Machine-learning estimates, not calculations

HfO2 [Pca21], 0 state of Si_O bound to a nearest-neighbour O vacancy, polar orthorhombic / surrogate r2SCAN / migration barrier: 2.25 eV
4H-SiC, interstitial W atom carrying total charge +2 / ML-estimated HSE06 / hopping barrier for long-range diffusion: 2.74 eV